Within ML-HSE06 + SOC, the AlPSb (Sb fraction 0.5)/InAlAs (In fraction 0.9375) heterojunction grown on GaAs0.5Sb0.5(001) (remark: this method failed a lab check) is found to have a hole barrier from the first layer into the second of -0.20 eV.

Within ML-HSE06 + SOC, the InAlAs (In fraction 0.125)/GaAs heterojunction grown on AlAs0.375Sb0.625(001) (remark: this method failed a lab check) is found to have a hole barrier from the first layer into the second of -0.53 eV.

GaSb/In0.4375Al0.375Ga0.1875As on GaAs(001) was studied in ML-HSE06 + SOC (remark: this method failed a lab check), where its hole barrier from the first layer into the second equals 1.21 eV.

the InAlP (In fraction 0.375)/In0.0625Al0.9375As0.5P0.5 heterojunction grown on Al0.25Ga0.75As(001) was studied in ML-HSE06 + SOC (remark: this method failed a lab check), where its hole barrier from the first layer into the second equals -0.11 eV.

Within ML-HSE06 + SOC, the SiGe (Ge fraction 0.03125)/Si0.6875Ge0.28125Sn0.03125 heterojunction grown on Si(001) (remark: this method failed a lab check) is found to have a hole barrier from the first layer into the second of -0.38 eV.

Within ML-HSE06 + SOC, In0.4375Ga0.5625P/Si0.53125Ge0.46875 on Ge(001) (remark: this method failed a lab check) is found to have a hole barrier from the first layer into the second of -0.57 eV.

In0.75Ga0.25As/In0.5625Al0.4375As on GaSb(001) was studied in ML-HSE06 + SOC (remark: this method failed a lab check), where its hole barrier from the first layer into the second equals 0.17 eV.

Within ML-HSE06 + SOC, the Al0.25Ga0.75As0.5P0.5/GaAsP (P fraction 0.4375) heterojunction grown on GaAs(001) (remark: this method failed a lab check) is found to have a hole barrier from the first layer into the second of -0.17 eV.